Crystal  Symmetry  Method  Product of electrical resistivity ρ and carrier mean free path λ [×10⁻¹⁶ Ω m²]
In3Au2Ca3  P-62m  ML-r2SCAN meta-GGA  15.4